These calculated values have been blurred a little, so none is exact

compound  symmetry  system  theory  remark  result
2H-AlN  -  Mg_Al–Ge_Al pair  approximate HSE06 hybrid DFT  -  complex binding energy ((Ge_Al-Mg_Al)[0] from Ge_Al[+] + Mg_Al[-], positive = bound) 0.68 eV
4H-SiC  P63mc  B on C's site next to Sc on Si's site  approximate HSE06 hybrid DFT  B_C–Sc_Si can rearrange into a lower defect  acceptor ionization energy (-/0) 1.2 eV
monoclinic ZrO₂  P2₁/c, no. 14  V_O–Cl_O pair  approximate HSE06 hybrid DFT  -  ε(+/2+) − Ev 4.3 eV
ordered Hf₀.₅Zr₀.₅O₂  Pc, no. 7  Ta_Hf–C_O pair, atomically ordered alloy  approximate HSE06 hybrid DFT  -  complex binding energy ((C_O-Ta_Hf)[3-] from C_O[2-] + Ta_Hf[-], positive = bound) 0.7 eV
zircon-type HfSiO₄  -  La_Hf–La_Hf pair  approximate HSE06 hybrid DFT  -  ε(0/+) − Ev 0.11 eV
θ-Al₂O₃  -  V_O–N_O pair  approximate HSE06 hybrid DFT  -  complex binding energy ((N_O-V_O)[+] from N_O[-] + V_O[2+], positive = bound) 1.56 eV
α-quartz SiO₂  -  Ga_Si–C_O pair  approximate HSE06 hybrid DFT  C_O–Ga_Si(+3) can rearrange into a lower defect; C_O–Ga_Si(+3) may not be converged; C_O–Ga_Si can rearrange into a lower defect; the host may rearrange around C_O–Ga_Si(+3)  complex binding energy ((C_O-Ga_Si)[3+] from C_O[2+] + Ga_Si[+], positive = bound) 5.84 eV
wurtzite ZnO  -  Ag_Zn  approximate HSE06 hybrid DFT  -  acceptor ionization energy (-/0) 1.54 eV